These calculated values have been blurred a little, so none is exact.

[approximate HSE06] The E_bind (energy released on pairing) for Fermi energy at the conduction band edge for a defect pair of a Ti-on-In substitution and a vacancy on the O sublattice in bixbyite In2O3 (Ia-3) is -0.2 eV.
Approximate HSE06 predicts the E_bind (energy released on pairing) for Fermi energy at mid-gap for Mo on W's site next to interstitial H in 2H-WSe2 (P63/mmc) to be about -0.04 eV.
Evaluating the E_bind (energy released on pairing) for H_{i}^• + H_{i}^• → (H_{i}-H_{i})^•• for a defect pair of an interstitial H atom and an interstitial H atom in sinoite (N2OSi2) with approximate PBE0 gives about -0.88 eV.
When a defect pair of a C-on-O substitution and a Mg-on-Al substitution in alpha-Al2O3 (remark: C_O–Mg_Al(-3) has rearranged away from the named sites) is treated with approximate HSE06, the E_bind (energy released on pairing) for Fermi energy at the conduction band edge is about -0.7 eV.
The short answer is that the approximate r2SCAN E_bind (energy released on pairing) for Al_{Hf}^× + Mg_{Hf}′ → (Al_{Hf}-Mg_{Hf})′ for a defect pair of an Al-on-Hf substitution and a Mg-on-Hf substitution in ordered Hf0.5Zr0.5O2 (Pc, an ordered alloy) (remark: the host may rearrange around Al_Hf–Mg_Hf(-1)) is about 1.1 eV.
Here the E_bind (energy released on pairing) for V_{O}^× + H_{i}′ → (V_{O}-H_{i})′ for a vacancy of O next to interstitial H in cubic Sc2O3 (Ia-3) is given by approximate PBE0 as about -0.1 eV.
For a defect pair of a C-on-N substitution and a Si-on-Ga substitution in GaN, approximate HSE06 gives the E_bind (energy released on pairing) for C_{N}′ + Si_{Ga}^• → (C_{N}-Si_{Ga})^× as about 0.7 eV.
Turning to a defect pair of a Si-on-B substitution and an interstitial H atom in hexagonal BN, the approximate r2SCAN E_bind (energy released on pairing) for Si_{B}^• + H_{i}^• → (Si_{B}-H_{i})^•• amounts to -0.3 eV.
